Task: estimate the ML-r2SCAN+rVV10 result for amorphous Bi69Al26Ge5 oxide (remark: a learned potential made the glass).
Answer: energy of formation from the elements -1.81 eV atom⁻¹

Task: estimate the ML-r2SCAN+rVV10 result for rhombohedral magnesium aluminum bismuth telluride (MgAlBiTe) in R3m, no. 160.
Answer: isotopically pure average lattice thermal conductivity at 300 K (r2SCAN, BTE) 12.7 W m-1 K-1

Task: estimate the ML-r2SCAN with HSE06's shift result for amorphous Al81Sc19 oxynitride with 8% N (remark: a learned potential made the glass; this method failed a lab check).
Answer: predicted E_Tauc 5.30 eV

Task: estimate the ML-r²SCAN result for YCo2Cu2 in I4/mmm.
Answer: ΔE_f -0.07 eV atom⁻¹

Task: estimate the ML model of a learned potential result for amorphous Sr61As36Ti3 oxynitride with 32% N.
Answer: dens. 4.32 g/cm³

Task: estimate the ML-r2SCAN+D3 result for glassy Ge–As–Sb–Te (25 at.% Ge, 42 at.% As, 7 at.% Sb and 26 at.% Te) (remark: a learned potential made the glass).
Answer: predicted E_g excluding tail states 1.09 eV

Q: What does ML-r²SCAN give for tetragonal scandium cobalt silicide (ScCoSi₃) in I4mm, no. 107?
A: The average linear thermal expansivity at T = 300 K is 9.8 ppm/°C.

Task: estimate the ML-r²SCAN result for a dilute Ge solute in cubic Ir in Fm3̄m, no. 225.
Answer: heat of solution with respect to the pure elemental solute 0.46 eV

Q: What does ML-r²SCAN give for the (1 0 0) surface plane of orthorhombic GaMo₃N₁₁Na₉Sc in Pma2, no. 28?
A: The VBM depth below vacuum is 3.29 eV.

Q: What does ML-r²SCAN give for LuPt on amorphous SiO2 (remark: a learned potential made the glass; this method failed a lab check)?
A: The WF_eff is 3.51 eV.

Task: estimate the ML-r2SCAN with HSE06 band edges result for Al on Ge's site in GeS2 in I-42d (remark: further charges may be stable).
Answer: (-/0) acceptor level above the valence band 0.83 eV

Q: What does ML-r²SCAN give for glassy Si₀.₅₃₁C₀.₀₇₃N₀.₃₉₆:H (4 at.% H, ρ = 2.537 g/cm³) (remark: a learned potential made the glass)?
A: The DC dielectric constant is 10.2.

Q: What does ML-r2SCAN+rVV10 give for monoclinic C₅H₁₃ClN₂O₂ in P2₁, no. 4?
A: The ΔE_f is -0.44 eV atom⁻¹.

Q: What does ML-r2SCAN+rVV10 with HSE06 band edges give for a film of Co(0001) on MgSiN₂(100)?
A: The n-type SBH is 3.14 eV.

Task: estimate the ML-r²SCAN result for monoclinic CoGeO₇Sc₄Se₂ in C2/c, no. 15.
Answer: modulus of elasticity in shear 58 GPa

Q: What does ML-r²SCAN give for a crystalline SbN/Al₂O₃ stack (remark: a learned potential made the glass)?
A: The work of adhesion W_ad for rigid separation is 0.85 J m⁻².

Task: estimate the ML-r2SCAN+rVV10 with HSE06 band edges result for a film of Cr(110) on Sc₂Si₂O₇(111).
Answer: n-type SBH 1.83 eV

Q: What does ML-r2SCAN+rVV10 give for glassy boron tellurium germanium oxide (Te/(B+Te+Ge) = 0.02, Ge/(B+Te+Ge) = 0.02) (remark: a learned potential made the glass)?
A: The elastic modulus (E) is 30.9 GPa.

Task: estimate the ML-r2SCAN with HSE06 band edges result for interstitial S in LiBeP in P4/nmm (in the growth that favours it most) (remark: further charges may be stable).
Answer: defect formation energy at mid-gap 3.39 eV

Task: estimate the ML-r2SCAN+rVV10 result for triclinic C₃₄H₂₀N₂O₈ in P1̄, no. 2.
Answer: m_h* 7.4 m0

Q: What does ML-HSE06 give for monoclinic C₅H₇AgO₂ in P2₁/c, no. 14?
A: The static ε_r is 4.50.

Q: What does ML-r²SCAN give for a dilute Sb solute in fcc Pt?
A: The heat of solution with respect to the pure elemental solute is -0.57 eV.

Q: What does ML-r²SCAN give for rhombohedral gadolinium lead zirconium oxide (Gd₂PbZrO₆) in R3, no. 146?
A: The optical dielectric constant calculated with r2SCAN is 4.83.

Q: What does ML-r2SCAN+U give for orthorhombic yttrium scandium titanium oxide (YSc₂Ti₃O₉) in Pnma, no. 62 (T = 300 K)?
A: The κ_L (isotopically pure) is 4.1 W m-1 K-1.

Q: What does ML-r²SCAN give for β-Ga₂O₃(100) covered by ScPd₂Ga?
A: The interface energy is -1.73 J m⁻².

Q: What does ML-r²SCAN give for monoclinic F₇K₂La₂Te in Cm, no. 8 (T = 300 K)?
A: The κ_L (isotopically pure) is 1.34 W m-1 K-1.

Q: What does ML-r2SCAN+D3 give for glassy Ge–Si–S (16 at.% Ge, 24 at.% Si and 60 at.% S) (remark: a learned potential made the glass)?
A: The predicted E_g excluding tail states is 2.46 eV.

Q: What does ML-r2SCAN+rVV10 with HSE06 band edges give for Co(0001) on Ga2O3(010) (β-gallia structure)?
A: The n-type SBH is 1.08 eV.

Task: estimate the ML-r2SCAN+rVV10 result for amorphous Sb35Si42Te23 (remark: a learned potential made the glass).
Answer: energy of formation from the elements 0.12 eV atom⁻¹

Task: estimate the ML-r²SCAN result for a dilute V solute in fcc Ga.
Answer: heat of solution with respect to the pure elemental solute -0.36 eV

Task: estimate the ML-r2SCAN+rVV10 result for a Co₂B(101) [I4/mcm]/Cr₅B₃(101) [I4/mcm] junction (remark: this method failed a lab check).
Answer: work of interfacial separation 5.79 J m⁻²

Q: What does ML-r²SCAN give for tetragonal BiCoLiSe₃V in P4mm, no. 99?
A: The resistivity ρ at 300 K is 70 μΩ cm.